{"formula": "C₈H₂₀Br₄O₂Sr", "sg": "P2₁/c, No. 14", "xc": "ML-DFT-HSE06", "predicted least direct gap with spin-orbit coupling [eV]": 5.6}
{"formula": "potassium heptafluoroprotactinate(V) (K₂PaF₇)", "sg": "C2/c, No. 15", "xc": "ML-DFT-HSE06", "predicted least direct gap with spin-orbit coupling [eV]": 6.1}
{"formula": "Er₂Zn(SO₄)₂(TeO₃)₂", "sg": "P-1, No. 2", "xc": "ML-DFT-r2SCAN", "remark": "4f levels left out", "predicted least direct gap with spin-orbit coupling [eV]": 4.7}
{"formula": "Ba3SrBi2S", "sg": "Immm", "xc": "ML-r2SCAN+rVV10", "predicted least direct gap with spin-orbit coupling [eV]": 0.5}
{"formula": "Rb₂K₂TeO₅", "sg": "Pm, No. 6", "xc": "ML-DFT-r2SCAN", "predicted least direct gap with spin-orbit coupling [eV]": 2.6}
{"formula": "Ag2ZnSnTe4", "sg": "I-42m", "xc": "ML-GW (G₀W₀@r2SCAN)", "predicted least direct gap with spin-orbit coupling [eV]": 0.3}
{"formula": "Rb12Se4S7O", "sg": "P-62m", "xc": "ML-r2SCAN+rVV10", "predicted least direct gap with spin-orbit coupling [eV]": 1.4}
{"formula": "Ca₂CsGaS₄", "sg": "P2/m, No. 10", "xc": "ML-DFT-HSE06", "predicted least direct gap with spin-orbit coupling [eV]": 2.7}
{"formula": "CH₄AgClN₂S", "sg": "Pbca, No. 61", "xc": "ML-r2SCAN+rVV10", "predicted least direct gap with spin-orbit coupling [eV]": 3.1}
{"formula": "Sr₃TeS₂", "sg": "P-3m1, No. 164", "xc": "ML-DFT-HSE06", "predicted least direct gap with spin-orbit coupling [eV]": 2.7}
{"formula": "Li6TaNbO8", "sg": "I4/mmm", "xc": "ML-DFT-HSE06", "predicted least direct gap with spin-orbit coupling [eV]": 4.5}
{"formula": "Fr7CsLi4Tl4I24", "sg": "P-31m", "xc": "ML-DFT-HSE06", "predicted least direct gap with spin-orbit coupling [eV]": 0.8}
{"formula": "Ra₂AuLaO₄", "sg": "P4/mmm, No. 123", "xc": "ML-DFT-r2SCAN", "predicted least direct gap with spin-orbit coupling [eV]": 2.7}
{"formula": "GdBiO3", "sg": "P21/c", "xc": "ML-DFT-r2SCAN", "predicted least direct gap with spin-orbit coupling [eV]": 2.9}
{"formula": "RbPbIrBr₆", "sg": "P-31c, No. 163", "xc": "ML-DFT-HSE06", "predicted least direct gap with spin-orbit coupling [eV]": 2.9}
{"formula": "Ba₄H₄Se₃SBr₄", "sg": "P2₁/c, No. 14", "xc": "ML-r2SCAN+rVV10", "predicted least direct gap with spin-orbit coupling [eV]": 3.5}
{"formula": "TaO₂(IO₃)", "sg": "Cc, No. 9", "xc": "ML-r2SCAN+rVV10", "predicted least direct gap with spin-orbit coupling [eV]": 3.3}
{"formula": "CeHSeBr", "sg": "P6₃mc, No. 186", "xc": "ML-DFT-HSE06", "predicted least direct gap with spin-orbit coupling [eV]": 2.1}
{"formula": "Na₂LiLaI₆", "sg": "R3, No. 146", "xc": "ML-DFT-HSE06", "predicted least direct gap with spin-orbit coupling [eV]": 4.2}
{"formula": "Pa7TaNi8F56", "sg": "P21/m", "xc": "ML-DFT-r2SCAN", "predicted least direct gap with spin-orbit coupling [eV]": 2.3}
{"formula": "BaBiO₂F", "sg": "P2₁/m, No. 11", "xc": "ML-DFT-HSE06", "predicted least direct gap with spin-orbit coupling [eV]": 4.0}
{"formula": "Rb₂Ge₂Sn₂O₇", "sg": "P-3m1, No. 164", "xc": "ML-DFT-HSE06", "predicted least direct gap with spin-orbit coupling [eV]": 4.1}
{"formula": "Mo₃O₄F₄", "sg": "P3m1, No. 156", "xc": "ML-DFT-HSE06", "predicted least direct gap with spin-orbit coupling [eV]": 2.1}
{"formula": "CaZnO2", "sg": "Pmn21", "xc": "ML-GW (G₀W₀@r2SCAN)", "predicted least direct gap with spin-orbit coupling [eV]": 4.1}